Estimates, from a fitted model

Columns: ML-estimated band gap E_g [eV]; ML-estimated characteristic Debye temperature [K]; ML-estimated volume per atom V₀ [Å³]
KRbCu6S4Cl6 | 2.1, 213, 22
Pca21 Ba2.1Sr0.9P3BrO10 | 6.6, 355, 16.0
F-43m Al0.68Ga0.32As | 2.2, 370, 23
Ba3GeO0.95Na0.05 | 0.56, 204, 31
La4InAsS9 | 2.3, 272, 24
K2Sn(AsSe3)2 | 1.5, 167, 29
CuSbSF2 | 2.0, 252, 16.6
SrVO2P | 0.43, 402, 14.6